Formula & Theory & Remark & WF_eff [eV] \\
\hline
AgMn on amorphous HfO2 with 7 O/nm² between them & ML-r2SCAN & a learned potential made the glass; this method failed a lab check & 5.0 \\
Ca3Mo/amorphous Al2O3 interface & ML-r2SCAN & a learned potential made the glass; this method failed a lab check & 3.3 \\
largely disordered PtTi on amorphous HfO2 with 2 O/nm² between them & ML-r2SCAN & a learned potential made the glass; this method failed a lab check & 4.0 \\
BeY/amorphous Al2O3 interface, interfacial oxygen 4.5 nm⁻² & ML-r2SCAN & a learned potential made the glass; this method failed a lab check & 3.2 \\
crystalline HfMoC2/amorphous HfO2 interface & ML-r2SCAN & a learned potential made the glass; this method failed a lab check & 4.1 \\
crystalline Ti3NbC4/amorphous ZrO2 interface, interfacial oxygen 4.5 nm⁻² & ML-r2SCAN & a learned potential made the glass; this method failed a lab check & 3.6 \\
InRu/amorphous Al2O3 interface & ML-r2SCAN & a learned potential made the glass; this method failed a lab check & 4.0 \\
crystalline V3ZrC4/amorphous SiO2 interface & ML-r2SCAN & a learned potential made the glass; this method failed a lab check & 4.2 \\
crystalline Ti3WN4/amorphous Al2O3 interface & ML-r2SCAN & a learned potential made the glass; this method failed a lab check & 3.4 \\
InTa/amorphous Al2O3 interface & ML-r2SCAN & a learned potential made the glass; this method failed a lab check & 4.1 \\
crystalline TaZn/amorphous HfO2 interface & ML-r2SCAN & a learned potential made the glass; this method failed a lab check & 3.8 \\
Si3Zr/amorphous Al2O3 interface & ML-r2SCAN & a learned potential made the glass; this method failed a lab check & 4.0 \\
Sr3Ir/amorphous Al2O3 interface & ML-r2SCAN & a learned potential made the glass; this method failed a lab check & 3.3 \\
largely disordered AgTa/amorphous ZrO2 interface & ML-r2SCAN & a learned potential made the glass; this method failed a lab check & 3.7 \\
Ir3Ni on amorphous SiO2 & ML-r2SCAN & a learned potential made the glass; this method failed a lab check & 4.8 \\
LuW on amorphous HfO2 & ML-r2SCAN & a learned potential made the glass; this method failed a lab check & 3.3 \\
Al3Ba/amorphous ZrO2 interface & ML-r2SCAN & a learned potential made the glass; this method failed a lab check & 3.6 \\
crystalline Ta3Mo/amorphous ZrO2 interface, interfacial oxygen 2 nm⁻² & ML-r2SCAN & a learned potential made the glass; this method failed a lab check & 3.8 \\
crystalline YN/amorphous Al2O3 interface & ML-r2SCAN & a learned potential made the glass; this method failed a lab check & 3.7 \\
Be3Cu/amorphous Al2O3 interface & ML-r2SCAN & a learned potential made the glass; this method failed a lab check & 3.8 \\
Sr/amorphous Al2O3 interface, interfacial oxygen 2 nm⁻² & ML-r2SCAN & a learned potential made the glass; this method failed a lab check & 3.2 \\
Os3Al on amorphous SiO2 & ML-r2SCAN & a learned potential made the glass; this method failed a lab check & 4.3 \\
largely disordered HfRu on amorphous Al2O3 & ML-r2SCAN & a learned potential made the glass; this method failed a lab check & 3.8 \\
PtSi3 on amorphous ZrO2 & ML-r2SCAN & a learned potential made the glass; this method failed a lab check & 3.9 \\
W3Ag/amorphous Al2O3 interface & ML-r2SCAN & a learned potential made the glass; this method failed a lab check & 4.1 \\
Ca3Mo/amorphous HfO2 interface & ML-r2SCAN & a learned potential made the glass; this method failed a lab check & 3.3 \\
CoRh on amorphous SiO2 & ML-r2SCAN & a learned potential made the glass; this method failed a lab check & 4.6 \\
CuPt on amorphous Al2O3 with 4.5 O/nm² between them & ML-r2SCAN & a learned potential made the glass; this method failed a lab check & 6.1 \\
crystalline PtTaMg2/amorphous Al2O3 interface, interfacial oxygen 4.5 nm⁻² & ML-r2SCAN & a learned potential made the glass; this method failed a lab check & 3.6 \\
crystalline RuW on amorphous SiO2 & ML-r2SCAN & a learned potential made the glass; this method failed a lab check & 4.4 \\
crystalline TaWN2/amorphous ZrO2 interface, interfacial oxygen 4.5 nm⁻² & ML-r2SCAN & a learned potential made the glass; this method failed a lab check & 4.4 \\
CrRh on amorphous ZrO2 with 2 O/nm² between them & ML-r2SCAN & a learned potential made the glass; this method failed a lab check & 4.4 \\